Estimated by a model fitted to DFT

surrogate HSE06 predicts that the Lu_{Hf}-C_{O} complex in ferroelectric orthorhombic hafnium dioxide has a complex binding energy (n-type limit, EF = Ec, > 0 is attractive) of -0.62 eV.